Estimated by a model fitted to DFT

1. ZrHfO4 (space group Pc), Li atom occupying a Zr lattice site complexed with C at an interstitial site, an ordered alloy: ML-HSE association energy for neutral pair from neutral constituents (energy cost of separating the pair) 7.61 eV
2. monoclinic Ga2O3, Mo atom occupying a Ga lattice site complexed with a Se atom occupying an O lattice site: surrogate HSE association energy for (Mo_Ga-Se_O)⁺ formed from Mo_Ga⁺ + Se_O⁰ (energy cost of separating the pair) 0.1 eV
3. Si-I, substitutional S complexed with Ni at an interstitial site: ML-predicted HSE association energy for neutral pair from neutral constituents (energy cost of separating the pair) 0.43 eV
4. 4H-SiC (space group P63mc), Sc atom occupying a Si lattice site complexed with Fe at an interstitial site: ML-predicted HSE association energy for Fermi level at the conduction band minimum (energy cost of separating the pair) 0.47 eV
5. zircon-type HfSiO4, Cd atom occupying a Si lattice site complexed with Mn at an interstitial site: surrogate HSE association energy for (Cd_Si-Mn_i)³⁺ formed from Cd_Si⁰ + Mn_i³⁺ (energy cost of separating the pair) 2.57 eV
6. zincblende InP, Be atom occupying an In lattice site complexed with a S atom occupying a P lattice site: estimated HSE association energy for (Be_In-S_P)⁰ formed from Be_In⁻ + S_P⁺ (energy cost of separating the pair) 0.43 eV
7. monoclinic HfO2 (space group P21/c), Ta on Hf's site next to W on Hf's site: estimated HSE association energy for Fermi level at the host's own trapped hole's level (energy cost of separating the pair) -0.27 eV
8. wurtzite GaN, Li atom occupying a Ga lattice site complexed with C at an interstitial site: ML-predicted HSE association energy for (Li_Ga-C_i)⁻ formed from Li_Ga²⁻ + C_i⁺ (energy cost of separating the pair) 2.36 eV
9. c-In2O3, W atom occupying an In lattice site complexed with Cr at an interstitial site: surrogate HSE association energy for (W_In-Cr_i)²⁺ formed from W_In³⁺ + Cr_i⁰ + e⁻ (energy cost of separating the pair) 0.81 eV
10. wurtzite AlN (space group P63mc), Ca on Al's site next to Si on N's site: estimated HSE association energy for (Ca_Al-Si_N)⁻ formed from Ca_Al⁻ + Si_N⁰ (energy cost of separating the pair) 0.24 eV
11. rutile TiO2 (space group P42/mnm), Ag atom occupying a Ti lattice site complexed with an Al atom occupying a Ti lattice site: ML-HSE association energy for (Ag_Ti-Al_Ti)⁺ formed from Ag_Ti⁰ + Al_Ti⁺ (energy cost of separating the pair) 0.7 eV
12. cubic Y2O3 (space group Ia-3), Ta atom occupying an Y lattice site complexed with an O self-interstitial: surrogate HSE association energy for (Ta_Y-O_i)⁻ formed from Ta_Y⁺ + O_i²⁻ (energy cost of separating the pair) 0.84 eV